Estimates, from a fitted model

For each compound: ML-estimated Debye temperature [kelvin]; ML-estimated Vickers hardness [HV]; ML-estimated thermal expansion coefficient [10⁻⁶/K]; ML-estimated formation enthalpy [eV/atom]
GdP2Pd3: 250, 450, 13, -0.94
Er5Si0.92Sb2.08: 230, 440, 12, -1.00
NaCr3Ru4O12: 550, 1400, 7.7, -1.65
Rh0.88Ir0.2Ge: 300, 583, 13, -0.54
Sc5Ge3: 430, 736, 12, -0.96
ZrNi2Sb: 290, 565, 12, -0.67
Te2Pd0.67Au0.33: 190, 160, 13, -0.22
Mn3Pd0.11Cu0.89B0.91: 460, 900, 14, -0.14
TmAl2Ni3: 400, 758, 12, -0.62
Ge4Rh (Ccce): 330, 500, 13, -0.24
CaFe4As12: 400, 762, 12, -0.33
Ce0.73Gd0.27: 140, 38, 8, -0.08
TbZn3: 300, 360, 17, -0.40
CdCrAlO4: 510, 1100, 6.4, -2.51
RbCo2Se3 (Cmcm): 170, 160, 24, -0.64
SrEu6As8Be2Cd3: 230, 370, 13, -1.03
ZnSiS3: 300, 370, 11, -0.90
Tl2Pt2.85Ir0.15: 200, 330, 12, -0.16
ScPtSi: 310, 800, 11, -1.20
Mn0.2Ta1.8Co: 310, 1100, 8, -0.20
Mn2AlPd: 320, 440, 16, -0.42
Sc2TeCu (P63/mmc): 290, 380, 14, -0.82
Ba2YSr0.87Cu2.13O6.85 (Pmmm): 390, 637, 14, -2.48
TaVB: 550, 2200, 6.3, -0.63
SrLaFeSb4O10: 310, 430, 11, -2.10
Lu2Fe3P5: 440, 800, 11, -0.96
Tb2Pt2Mg: 210, 450, 12, -1.03
Rb2Eu2P4H6Pt5: 200, 360, 16, -0.69
Te15Ir2Ru15: 250, 480, 10, -0.24
Hf2Mn3Cu3: 310, 535, 13, -0.18
Ba0.9Sr0.1Cu2SnS2Se2: 240, 250, 12, -0.90
Mo3Si3F2: 490, 900, 9, -1.09